Estimates, from a fitted model

# ML-estimated lattice part of the thermal conductivity [W/(m K)]; ML-estimated volume per atom [Å³]
AgSe (silver selenide) is 0.62 22.7
TaMnAl [F-43m] is 12.3 14.70
TiSeO is 3.83 17.16
intermetallic Fe0.02Co0.98 is 20.1 11.13
Mg8Ni4B is 3.08 16.28
Ga5Cd4Eu2As8P is 1.89 23.7
intermetallic TbNi0.666Cr0.074Bi1.9 is 1.43 24.7
Nb0.56Fe1.44P (niobium iron phosphide) is 10.7 12.07